compound, symmetry, case, functional, E_vac − EF [eV]
Nd₅Bi₄Te (neodymium bismuth telluride), I4/m, (110)-oriented surface, ML-r2SCAN+rVV10, 3.33
Zr₅RuN₃ (zirconium ruthenium nitride), P4/mmm, (102)-oriented surface, ML-DFT (r2SCAN), 3.24